Surrogate-model predictions

compound  functional  remark  interfacial work of separation [J m-2]
monoclinic Ni<sub>3</sub>Sn<sub>4</sub>(100)/rhombohedral RbLuS<sub>2</sub>(0001)  ML-predicted r2SCAN+rVV10  this method failed a lab check: work of separation  0.37
Im-3m Na(110) on Cmcm CaTi2O4(001)  ML-predicted r2SCAN+rVV10  -  0.64
tetragonal Hf<sub>3</sub>Ge(110)/body-centered cubic W(110)  ML-predicted r2SCAN+rVV10  -  5.05
Pm-3n V3Sn(111) on P63/mmc AuSn(0001)  ML-predicted r2SCAN+rVV10  -  3.09
cubic AlP(110)/orthorhombic Bi<sub>2</sub>SiO<sub>5</sub>(110)  ML-predicted r2SCAN+rVV10  -  1.88
hexagonal Tm(10-10)/tetragonal Nb<sub>21</sub>S<sub>8</sub>(110)  ML-predicted r2SCAN+rVV10  -  3.19
cubic V<sub>3</sub>Sb(111)/hexagonal NbSe<sub>2</sub>(0001)  ML-predicted r2SCAN+rVV10  -  2.33
orthorhombic OsP<sub>2</sub>(101)/tetragonal BiOI(001)  ML-predicted r2SCAN+rVV10  -  0.31
TaN(10-10) [P-6m2]/tetragonal CuGaTe<sub>2</sub>(110)  ML-predicted r2SCAN+rVV10  this method failed a lab check: work of separation  0.48
trigonal Li<sub>2</sub>CeN<sub>2</sub>(0001)/orthorhombic CaTiO<sub>3</sub>(100)  ML-predicted r2SCAN+rVV10  -  0.97
Fm-3m Pb(111) on Fm-3m HfB12(111)  ML-predicted r2SCAN+rVV10  -  1.85
cubic BaNbO<sub>3</sub>(100)/face-centered cubic Au(111)  ML-predicted r2SCAN+rVV10  -  1.8
monoclinic BiScO<sub>3</sub>(010)/cubic GaAs(110)  ML-predicted r2SCAN+rVV10  -  0.99
cubic HoTl(110)/hexagonal MgTe(11-20)  ML-predicted r2SCAN+rVV10  this method failed a lab check: work of separation  0.85
Ta(110) on Mo2C(101) (ζ-Fe2N structure)  ML-predicted r2SCAN+rVV10  this method has passed no lab check, and failed one on pairs that react  4.95
orthorhombic Ni<sub>2</sub>Si(001)/trigonal SrZn<sub>2</sub>P<sub>2</sub>(0001)  ML-predicted r2SCAN+rVV10  this method failed a lab check: work of separation  2
tetragonal Ta<sub>2</sub>Si(211)/hexagonal TiB<sub>2</sub>(0001)  ML-predicted r2SCAN+rVV10  -  5.15
face-centered cubic Pt(100)/orthorhombic Ir<sub>2</sub>Si(001)  ML-predicted r2SCAN+rVV10  -  4.13
tetragonal Hf<sub>3</sub>Ge(100)/tetragonal Cu<sub>2</sub>ZnGeSe<sub>4</sub>(001)  ML-predicted r2SCAN+rVV10  this method failed a lab check: work of separation  2.66
cubic CuBr(100)/cubic AgCl(110)  ML-predicted r2SCAN+rVV10  -  0.57
Na(110) bonded to ThO<sub>2</sub>(111)  ML-predicted r2SCAN+rVV10  this method failed a lab check: a work of adhesion's change between two substrates  0.37
tetragonal Y<sub>2</sub>BiO<sub>2</sub>(001)/tetragonal MoO<sub>2</sub>(100)  ML-predicted r2SCAN+rVV10  -  2.8
cubic TmMg(100)/tetragonal Sn(100)  ML-predicted r2SCAN+rVV10  -  2.46
CsCl-type HoRh(110)/tetragonal Ti<sub>3</sub>Ge(110)  ML-predicted r2SCAN+rVV10  -  2.97